Formula  Theory  Remark  Work of adhesion (capped at twice the metal surface energy) [J m-2]
film of Nb(110) on LaOBr(001)  ML-r²SCAN+rVV10  this method failed a lab check  0.6